| compound | functional | density [g/cm³] |
|---|---|---|
| amorphous As53Mg40Sc7 oxynitride with 15% N | an ML model of a learned potential | 3.75 |
| amorphous As17Ga21Sb12S50 | an ML model of a learned potential | 3.82 |
| amorphous Ge18S82 | an ML model of a learned potential | 2.22 |
| glassy S-Ge-Si-Ga-Se (19 at.% Ge, 12 at.% Si, 8 at.% Ga and 6 at.% Se, balance S) | an ML model of a learned potential | 2.79 |
| glassy TaScON (20.9 at.% Ta, 15.8 at.% Sc, 38 at.% O and 25.3 at.% N) | an ML model of a learned potential | 6.09 |
| glassy lanthanum aluminum silicon titanium oxide (Al/(La+Al+Si+Ti) = 0.34, Si/(La+Al+Si+Ti) = 0.09, Ti/(La+Al+Si+Ti) = 0.05) | an ML model of a learned potential | 4.86 |
| amorphous Si72Al21La7 oxynitride with 16% N | an ML model of a learned potential | 2.81 |
| glassy S-Si-Sb-Ga (6 at.% Si, 6 at.% Sb and 6 at.% Ga, balance S) | an ML model of a learned potential | 2.37 |
| glassy S-Ge-Si (25 at.% Ge and 12 at.% Si, balance S) | an ML model of a learned potential | 2.44 |
| amorphous As12Ge23Si9Se44S12 | an ML model of a learned potential | 3.80 |
| glassy aluminum germanium tantalum titanium oxide (Ge/(Al+Ge+Ta+Ti) = 0.28, Ta/(Al+Ge+Ta+Ti) = 0.22, Ti/(Al+Ge+Ta+Ti) = 0.12) | an ML model of a learned potential | 4.33 |
| glassy silicon yttrium oxide (Si0.96Y0.04O1.98) | an ML model of a learned potential | 2.28 |